{"compound": "BaMnSc2S5", "space_group": "Pbam", "system": "neutral vacant S site (Va_S), in the sulfur-rich limit", "method": "ML-HSE06+D3", "defect formation enthalpy ΔHf [eV]": 3.77}
{"compound": "CdAl4As4Se", "space_group": "I-4", "method": "ML-HSE06", "predicted energy band gap [eV]": 2.37}
{"compound": "Hf3RhN", "space_group": "Cmcm", "method": "ML-HSE06", "predicted energy band gap [eV]": 0.00}
{"compound": "TiVFe6", "space_group": "P4/mmm", "system": "(102)-oriented surface", "method": "ML-RPBE", "Ead of S using RPBE [eV]": -2.71}
{"compound": "amorphous La61Cu39 alloy (at.%)", "method": "ML-r2SCAN", "remark": "a learned potential made the glass", "E_form [eV atom⁻¹]": -0.07}
{"compound": "trigonal PtS2 (0001) contacted by hexagonal Hf (10-10)", "method": "ML-r2SCAN+rVV10 with HSE06 band edges", "remark": "this method failed a lab check", "n-type Schottky barrier [eV]": 0.74}
{"compound": "ThSc6Zr2", "space_group": "Cmcm", "method": "ML-r2SCAN", "G [GPa]": 35.1}
{"compound": "a-Zr0.58Si0.21Hf0.13Ca0.08O1.13N0.53", "method": "ML-r2SCAN with HSE06's shift", "remark": "a learned potential made the glass; this method failed a lab check", "predicted Eg (Tauc) [eV]": 3.63}